amorphous Te$_{21.8}$Al$_{10.5}$Ti$_{2.8}$O$_{64.9}$ / ML-r²SCAN+rVV10 (remark: a learned potential made the glass) / energy of formation -1.81 eV atom⁻¹
SrP$_{2}$O$_{6}$ (space group P$\bar{1}$) / ML-r²SCAN / hole mass 6.2 m₀
Ag$_{2}$HgGeS$_{4}$ (space group Pmn2$_{1}$), (010) slab / ML-r²SCAN+rVV10 / surface energy 0.29 J/m²
SmSb3Se6 (space group P21/m, No. 11), (31-1) surface plane, from the bulk band edges / ML-HSE (remark: 4f levels left out) / ionisation energy 5.27 eV
amorphous germanium-tellurium-selenium (16 at.% Ge, 4 at.% Te and 80 at.% Se) / ML-r²SCAN+rVV10 (remark: a learned potential made the glass) / energy of formation -0.05 eV atom⁻¹
SnNBr (2L) / ML-r²SCAN+rVV10 (remark: this method failed a lab check) / W$_{sep}$ 0.226 J/m²
Sr$_{2}$Ca$_{2}$Ga$_{2}$Ni$_{3}$C$_{6}$ (space group P1) / ML-r²SCAN / heat of formation -0.27 eV atom⁻¹
monolayer HfSe2 on Ir(111) / ML-r²SCAN+rVV10 / unrelaxed work of separation W$_{sep}$ 1.15 J/m²